Properties predicted by machine learning for materials that may not exist (not simulated directly):

ZnSO4 (I-4), (301) surface / ML-r2SCAN+rVV10 / surface energy per unit area 0.60 J m⁻²
K2O (R-3m), (0001) surface / ML-r2SCAN+rVV10 / surface energy per unit area 0.20 J m⁻²
Ba2CaWO6 (barium calcium tungstate) (R-3, no. 148), (11-20) slab / ML-r²SCAN / surface energy per unit area 1.05 J m⁻²
(1 1 4)-oriented Ti2NbAl5 surface (I4/mmm, no. 139) / ML-r²SCAN / surface energy per unit area 1.74 J m⁻²
(1 1 0)-oriented AgAuSe2 surface (P21/c, no. 14) / ML-r²SCAN / surface energy per unit area 0.30 J m⁻²
(1 0 -2)-oriented MgTiZn2SiO7 surface (P21/c, no. 14) / ML-r²SCAN / surface energy per unit area 1.05 J m⁻²
(0001)-oriented Mg8PbBi6 surface (R-3, no. 148) / ML-r²SCAN / surface energy per unit area 0.31 J m⁻²
(10-13)-oriented SmZr2N3 surface (P-3m1, no. 164) / ML-r²SCAN / surface energy per unit area 1.70 J m⁻²